Neural-network predictions for known or invented materials

1. amorphous Ga22In27Se31Te20: ML-r2SCAN+rVV10 (remark: a learned potential made the glass) density ρ 5.54 g/cm^3
2. a-B0.56Al0.22Si0.22O1.61: ML-r2SCAN (remark: a learned potential made the glass) εs 4.13
3. VNi6Ir9Ru5 [P42/mmc]: ML-r2SCAN bulk elastic modulus 310 GPa
4. Br18Mn2NiTl12 [P4/mnc]: ML-HSE06 estimated energy band gap 2.44 eV
5. MnSb2Zr5 [I4/mcm]: ML-r2SCAN formation energy from the elements -0.59 eV per atom
6. Br3RbZn [Cmc21]: ML-r2SCAN+rVV10 hole effective mass mp* 2.20 m_e
7. CoF6Ga2 [P-3m1]: ML-r2SCAN+U+rVV10 hole effective mass mp* 3.8 m_e
8. SrTiO3(110) (Pm-3m)/Ge(110) (Fd-3m): ML-r2SCAN+rVV10 with HSE06 band edges ΔEv (SrTiO3 relative to Ge) -3.48 eV